formula & theory & remark & predicted E$_{g}$ (Tauc) [eV] \\
\hline
glassy Se$_{67}$As$_{30}$Sb$_{3}$ & ML-r2SCAN with HSE06's shift & a learned potential made the glass; this method failed a lab check & 1.5 \\
glassy Te$_{37}$Se$_{26}$Ge$_{26}$Sb$_{11}$ & ML-r2SCAN with HSE06's shift & a learned potential made the glass; this method failed a lab check & 0.8 \\
glassy Te$_{63}$Se$_{27}$Hf$_{10}$ & ML-r2SCAN with HSE06's shift & a learned potential made the glass; this method failed a lab check & 0.7 \\
glassy HfO$_{2}$-B$_{2}$O$_{3}$ (molar ratio 96.9:3.1) & ML-r2SCAN with HSE06's shift & a learned potential made the glass; this method failed a lab check & 5.5 \\
amorphous Zr69Al31 oxide & ML-r2SCAN with HSE06's shift & a learned potential made the glass; this method failed a lab check & 5.2 \\
glassy SiO$_{2}$–Al$_{2}$O$_{3}$–CaO (78.1 mol% SiO$_{2}$, 18.3 mol% Al$_{2}$O$_{3}$, 3.6 mol% CaO) & ML-r2SCAN with HSE06's shift & a learned potential made the glass; this method failed a lab check & 6.7 \\
amorphous Hf81Mo19 oxynitride with 14% N & ML-r2SCAN with HSE06's shift & a learned potential made the glass; this method failed a lab check & 3.5 \\
glassy Si$_{0.63}$Al$_{0.37}$O$_{1.06}$N$_{0.5}$ & ML-r2SCAN with HSE06's shift & a learned potential made the glass; this method failed a lab check & 5.5 \\
amorphous Hf45Nb38B17 oxide & ML-r2SCAN with HSE06's shift & a learned potential made the glass; this method failed a lab check & 4.4 \\
glassy Ta$_{0.83}$Sr$_{0.09}$Y$_{0.08}$O$_{1.42}$N$_{0.58}$ & ML-r2SCAN with HSE06's shift & a learned potential made the glass; this method failed a lab check & 3.5 \\
glassy ZrO$_{2}$–GeO$_{2}$–La$_{2}$O$_{3}$ (67.4 mol% ZrO$_{2}$, 22.1 mol% GeO$_{2}$, 10.5 mol% La$_{2}$O$_{3}$) & ML-r2SCAN with HSE06's shift & a learned potential made the glass; this method failed a lab check & 5.2 \\
glassy Se$_{50}$Sb$_{28}$La$_{17}$In$_{5}$ & ML-r2SCAN with HSE06's shift & a learned potential made the glass; this method failed a lab check & 1.3 \\
amorphous Ba51Si49 oxynitride with 21% N & ML-r2SCAN with HSE06's shift & a learned potential made the glass; this method failed a lab check & 4.3 \\
glassy Ge$_{74}$Te$_{19}$Sn$_{7}$ & ML-r2SCAN with HSE06's shift & a learned potential made the glass; this method failed a lab check & 0.3 \\
glassy P$_{0.62}$W$_{0.38}$O$_{1.89}$N$_{0.53}$ & ML-r2SCAN with HSE06's shift & a learned potential made the glass; this method failed a lab check & 3.6 \\
glassy Ga$_{2}$O$_{3}$–ZnO–TiO$_{2}$–MgO (23.5 mol% Ga$_{2}$O$_{3}$, 29.6 mol% ZnO, 25.9 mol% TiO$_{2}$, 21 mol% MgO) & ML-r2SCAN with HSE06's shift & a learned potential made the glass; this method failed a lab check & 4.1 \\
glassy Lu$_{0.74}$Si$_{0.15}$Sr$_{0.11}$O$_{0.89}$N$_{0.42}$ & ML-r2SCAN with HSE06's shift & a learned potential made the glass; this method failed a lab check & 3.6 \\
glassy In$_{2}$O$_{3}$–SiO$_{2}$–P$_{2}$O$_{5}$ (39.4 mol% In$_{2}$O$_{3}$, 42.5 mol% SiO$_{2}$, 18.1 mol% P$_{2}$O$_{5}$) & ML-r2SCAN with HSE06's shift & a learned potential made the glass; this method failed a lab check & 3.8 \\
glassy Te$_{71}$As$_{11}$Ge$_{10}$S$_{8}$ & ML-r2SCAN with HSE06's shift & a learned potential made the glass; this method failed a lab check & 0.6 \\
amorphous Si60As40 & ML-r2SCAN with HSE06's shift & a learned potential made the glass; this method failed a lab check & 1.3 \\
amorphous Ba52La43Y5 oxide & ML-r2SCAN with HSE06's shift & a learned potential made the glass; this method failed a lab check & 4.1 \\
glassy La$_{2}$O$_{3}$–ZrO$_{2}$–HfO$_{2}$ (51.5 mol% La$_{2}$O$_{3}$, 37.9 mol% ZrO$_{2}$, 10.6 mol% HfO$_{2}$) & ML-r2SCAN with HSE06's shift & a learned potential made the glass; this method failed a lab check & 5.1 \\
amorphous Ge45P12Te43 & ML-r2SCAN with HSE06's shift & a learned potential made the glass; this method failed a lab check & 0.3 \\
glassy SiO$_{2}$–Y$_{2}$O$_{3}$ (72.6 mol% SiO$_{2}$, 27.4 mol% Y$_{2}$O$_{3}$) & ML-r2SCAN with HSE06's shift & a learned potential made the glass; this method failed a lab check & 6.4 \\